Surrogate-model predictions

- BN(0001) [P63/mmc] grown on ZnTe(111)B [F-43m]: estimated r²SCAN+rVV10 work of separation per unit area 0.2 J m-2
- CuSe2(001) [Pnnm] grown on Pt2Si(101) [I4/mmm]: estimated r²SCAN+rVV10 work of separation per unit area 1.4 J m-2
- P21/c Pd7Se2(100) on P42/mnm RuO2(101): estimated r²SCAN+rVV10 work of separation per unit area 1.6 J m-2
- V(100) [Im-3m] grown on CaWO4(001) [I41/a]: estimated r²SCAN+rVV10 (remark: this method failed a lab check: work of separation) work of separation per unit area 2.2 J m-2
- Fm-3m Au(100) on I-42d AgGaS2(103): estimated r²SCAN+rVV10 (remark: this method failed a lab check: work of separation) work of separation per unit area 1.1 J m-2
- MoSi2(101) [I4/mmm] grown on Ti6O(0001) [P-31c]: estimated r²SCAN+rVV10 work of separation per unit area 4.4 J m-2
- ZrH2(101) [I4/mmm] grown on ZnSiAs2(100) [I-42d]: estimated r²SCAN+rVV10 (remark: this method failed a lab check: work of separation) work of separation per unit area 1.4 J m-2
- Fm-3m YP(100) on I4/mcm CuAl2(110): estimated r²SCAN+rVV10 work of separation per unit area 1.6 J m-2
- Pm-3m YPd3(111) on P21/c MoO2(10-1): estimated r²SCAN+rVV10 work of separation per unit area 2 J m-2
- monoclinic tungsten trioxide-structured WO3(010) covered by CuAu(101): estimated r²SCAN+rVV10 (remark: this method failed a lab check: a work of adhesion's change between two substrates) interface separation energy 0.5 J m-2
- Yb(111) [Fm-3m] grown on Ta3B2(100) [P4/mbm]: estimated r²SCAN+rVV10 work of separation per unit area 2.4 J m-2
- Mo2N(001) [I41/amd] grown on BaCl2(100) [Pnma]: estimated r²SCAN+rVV10 (remark: this method failed a lab check: work of separation) work of separation per unit area 0.6 J m-2
- GaSb(111)A [F-43m] grown on Ag2BaS2(0001) [P-3m1]: estimated r²SCAN+rVV10 work of separation per unit area 0.7 J m-2
- SrSn(111) [Cmcm] grown on NaLuS2(10-14) [R-3m]: estimated r²SCAN+rVV10 (remark: this method failed a lab check: work of separation) work of separation per unit area 0.6 J m-2
- CoSi2(110) [Fm-3m] grown on Nb3Pt(100) [Pm-3n]: estimated r²SCAN+rVV10 work of separation per unit area 4.3 J m-2
- Nb2C(201) [Pnma] grown on Hf5Ge3(10-11) [P63/mcm]: estimated r²SCAN+rVV10 work of separation per unit area 4.1 J m-2
- Ni3Sn4(001) [C2/m] grown on FeAl3Si2(001) [Pbcn]: estimated r²SCAN+rVV10 work of separation per unit area 2.3 J m-2
- TiPtSn(100) [F-43m] grown on PtGeSe(010) [Pca21]: estimated r²SCAN+rVV10 work of separation per unit area 2.1 J m-2
- Pnma CaTiO3(100) on I-42d AgInSe2(101): estimated r²SCAN+rVV10 work of separation per unit area 0.5 J m-2
- FeNi3(111) [Pm-3m] grown on XeF3(10-1) [P21/c]: estimated r²SCAN+rVV10 (remark: this method failed a lab check: work of separation) work of separation per unit area 2.9 J m-2
- SrSn2As2(0001) [R-3m] grown on InTaO4(010) [P2/c]: estimated r²SCAN+rVV10 (remark: this method failed a lab check: work of separation) work of separation per unit area 0.5 J m-2
- W(110) [Pm-3n] grown on LaSb5O12(10-14) [R-3m]: estimated r²SCAN+rVV10 (remark: this method failed a lab check: work of separation) work of separation per unit area 3.1 J m-2
- PdGa(111) [P213] grown on Pt(111) [Fm-3m]: estimated r²SCAN+rVV10 work of separation per unit area 3.4 J m-2
- zircon-structured YPO4(100) covered by V(110): estimated r²SCAN+rVV10 (remark: this method failed a lab check: a work of adhesion's change between two substrates) interface separation energy 1.3 J m-2